Machine-learning estimates for materials that may not exist (not simulated directly).

With ML-r²SCAN, we obtain for the (211) surface of AlPS4 in I-4 (from the bulk band edges) an IP of 6.93 eV.
With ML-HSE, we obtain for the (001) facet of tetragonal LiAlAs₂ (lithium aluminum arsenide) in P4̄2₁m (from the bulk band edges) an IP of 4.24 eV.
Calculations on the (001) facet of monoclinic PrRbS₄Si in P2₁ (from the bulk band edges) with ML-r²SCAN+rVV10 (remark: 4f levels left out) yield an IP of 4.24 eV.
Calculations on the (001) facet of tetragonal Zn₃BeTe₄ (zinc beryllium telluride) in I4̄2m (from the bulk band edges) with ML-r²SCAN yield an IP of 5.09 eV.
With ML-HSE, we obtain for the (201) facet of tetragonal BaO₇Si₂Sr₂ in P4̄2₁m (from the bulk band edges) an IP of 6.76 eV.
Calculations on the (0001) facet of rhombohedral Sc₄Sn₃O₁₂ (scandium tin oxide) in R3̄ (from the bulk band edges) with ML-r²SCAN yield an IP of 7.08 eV.
Calculations on the (110) surface of Bi2OF4 in C2/c (from the bulk band edges) with ML-r²SCAN yield an IP of 7.10 eV.
Calculations on the (100) facet of monoclinic Y₂ZrO₅ (yttrium zirconium oxide) in C2/m (from the bulk band edges) with ML-HSE yield an IP of 6.48 eV.
With ML-HSE, we obtain for the (011) facet of orthorhombic sodium chlorate in Pnma (from the bulk band edges) an IP of 7.98 eV.
With ML-r²SCAN, we obtain for the (010) facet of orthorhombic iron vanadate in Cmcm (from the bulk band edges) an IP of 8.66 eV.
With ML-r²SCAN, we obtain for the (11-2) surface of CaHf(PO4)2 in C2/m (from the bulk band edges) an IP of 8.02 eV.
With ML-HSE, we obtain for the (110) surface of Ba2CWO6 in Fm-3m (from the bulk band edges) an IP of 4.97 eV.